Estimated by a model fitted to DFT

formula	theory	remark	result
Mg(10-10) [P6_3/mmc]/SrO(100) [Fm-3m] interface	ML-r²SCAN+rVV10	this method failed a lab check: work of separation	work of interfacial separation 0.64 J m-2
Pt3Sn(111)/AlPO4(10−12)	ML-r²SCAN+rVV10	this method failed a lab check: a work of adhesion's change between two substrates	work of separation (WoS) 0.68 J m-2
TmAu(110) [Pm-3m]/Cr3C2(001) [Pnma] interface	ML-r²SCAN+rVV10	-	work of interfacial separation 3.18 J m-2
Pm-3m ScRh3(111) on P42/mnm MoO2(101)	ML-r²SCAN+rVV10	-	work of interfacial separation 3.11 J m-2
LaRh2(100) [Fd-3m]/Ta3N5(110) [Cmcm] interface	ML-r²SCAN+rVV10	this method failed a lab check: work of separation	work of interfacial separation 2.59 J m-2
P6/mmm YSi2(11-20) on P63/mmc Ti2InN(0001)	ML-r²SCAN+rVV10	-	work of interfacial separation 3.2 J m-2
HoS(100) [Fm-3m]/ZrTe5(010) [Cmcm] interface	ML-r²SCAN+rVV10	-	work of interfacial separation 0.66 J m-2
La(001)/polar orthorhombic hafnia-type HfO2(210)	ML-r²SCAN+rVV10	this method failed a lab check: a work of adhesion's change between two substrates	work of separation (WoS) 1.74 J m-2
HfB2(0001) [P6/mmm]/SrCu2O2(100) [I4_1/amd] interface	ML-r²SCAN+rVV10	this method failed a lab check: work of separation	work of interfacial separation 2.76 J m-2
YSi2(001) [I4_1/amd]/SrNb2O6(011) [P2_1/c] interface	ML-r²SCAN+rVV10	this method failed a lab check: work of separation	work of interfacial separation 0.8 J m-2
P63/mmc InSe(0001) on P42/ncm AuBr(001)	ML-r²SCAN+rVV10	-	work of interfacial separation 0.19 J m-2
ZnO(11-20) [P6_3mc]/BeAl2O4(101) [Pnma] interface	ML-r²SCAN+rVV10	-	work of interfacial separation 1.68 J m-2